amorphous Si75Al16Ti9 oxide; an ML model of a learned potential; density ρ: 2.27 g/cm³
SrTa/a-Al<sub>2</sub>O<sub>3</sub> stack, with 4.5 interfacial O atoms per nm²; ML-r²SCAN (remark: a learned potential made the glass; this method failed a lab check); effective workfunction Φ<sub>eff</sub>: 3.09 eV
PuMoB4 (Pbam), (021) surface; ML-r²SCAN; work function φ: 3.73 eV
SrSi on CdZnTe2(001); ML-r2SCAN with HSE06 band edges (remark: this method failed a lab check); barrier height Φ<sub>Bn</sub>: 0.13 eV
1L WS<sub>2</sub> on a RuAl(110) electrode; ML-r2SCAN+rVV10 with HSE06 band edges (remark: this method failed a lab check); barrier height Φ<sub>Bn</sub>: 0.84 eV
KNbO3/BiSc0.5Lu0.5O3 on Sr0.5Pb0.5Zr0.25Ti0.75O3(001); an ML model of a dielectric-dependent hybrid + spin-orbit coupling (remark: this method failed a lab check); barrier height for electrons going from KNbO<sub>3</sub> to BiSc<sub>0.5</sub>Lu<sub>0.5</sub>O<sub>3</sub>: 1.61 eV
(001)-oriented La<sub>2</sub>CoZnTe surface (P4/mmm); ML-RPBE; E<sub>surf</sub>: 0.41 J m-2
a-S<sub>32</sub>Sb<sub>12</sub>Te<sub>56</sub>; ML-r2SCAN+rVV10 (remark: a learned potential made the glass); per-atom formation energy: 0.04 eV per atom
Sc<sub>3</sub>Rh<sub>2</sub>IrSn<sub>3</sub> (P-62m); ML-r²SCAN; ħω_p: 3.36 eV
CoC4H4O4·4H2O (P-1); ML-r2SCAN+U+rVV10 (remark: without LO-TO splitting); highest Γ-point phonon frequency: 3552 cm⁻¹
calcium in copper at 800 K; ML-r²SCAN; free energy of solute segregation to grain boundaries: -1.33 eV
HoTe<sub>3</sub> (Cmcm); ML-r²SCAN; resistivity ρ at 300 K: 23.0 μΩ-cm